Rough figures, taken from calculations and perturbed at random

At the approximate HSE06 level, the O vacancy with F at a site normally held by O as its nearest neighbour in monoclinic HfO2 shows a 0/-1 level, VBM-referenced of 5.24 eV.